Surrogate-model predictions

ML-predicted r2SCAN+rVV10 gives a film of orthorhombic Cr3C2(001) on rhombohedral LaAlO3(01-12) (remark: this method failed a lab check: work of separation) a separation work of 1.89 J m-2.

ML-predicted r2SCAN+rVV10 gives P63/mmc Hf(10-11) on Fddd BaAu2P4(011) (remark: this method failed a lab check: work of separation) a separation work of 3.01 J m-2.

ML-predicted r2SCAN+rVV10 predicts that P63mc CdS(10-10) on P63/mmc MnTe(10-10) has a separation work of 0.81 J m-2.

ML-predicted r2SCAN+rVV10 predicts that a film of L12 ThRh3(100) on tetragonal MnO2(100) (remark: this method failed a lab check: work of separation) has a separation work of 2.83 J m-2.

ML-predicted r2SCAN+rVV10 gives a film of cubic BaSe(100) on rock-salt LuN(100) a separation work of 0.54 J m-2.

ML-predicted r2SCAN+rVV10 gives a film of fcc Ag(111) on cubic LaB6(111) a separation work of 1.6 J m-2.

ML-predicted r2SCAN+rVV10 gives a film of hexagonal Ti2AlC(0001) on D0a TaNi3(100) a separation work of 4.99 J m-2.

ML-predicted r2SCAN+rVV10 predicts that Fddd TiSi2(010) on Fm-3m HfO2(111) (remark: this method failed a lab check: work of separation) has a separation work of 1.11 J m-2.

ML-predicted r2SCAN+rVV10 predicts that a film of hexagonal TaSi2(10-10) on tetragonal Mn2Au(001) has a separation work of 3.49 J m-2.

ML-predicted r2SCAN+rVV10 predicts that a film of cubic Mo3Ge(100) on β-CdUO4(010) (remark: this method failed a lab check: work of separation) has a separation work of 2.06 J m-2.

ML-predicted r2SCAN+rVV10 predicts that R-3m MgAl2Se4(0001) on R-3m NaHoS2(0001) has a separation work of 0.21 J m-2.

ML-predicted r2SCAN+rVV10 gives a film of hexagonal Ru(0001) on hexagonal Pd2Si(11-21) a separation work of 4.32 J m-2.